Values estimated by a neural network (not calculations)

Mn1 Na4 O6 Te1 (C2) | ML-HSE06 | estimated electronic band gap: 2.71 eV
B5 Ca1 Lu3 O15 Te1 (P-1) | ML-GW (G0W0@r²SCAN) | estimated electronic band gap: 6.07 eV